crystal & method & remark & conduction band step from the semiconductor to the insulator [eV] \\
\hline
a-B0.7Ca0.3O1.35/monolayer WSe2 interface & ML-r2SCAN with hybrid band edges & a learned potential made the glass; this method failed a lab check & 2.61 \\
a-Ga0.7Zr0.3O1.41N0.16/4H-SiC interface & ML-r2SCAN with hybrid band edges & a learned potential made the glass; this method failed a lab check & -0.31 \\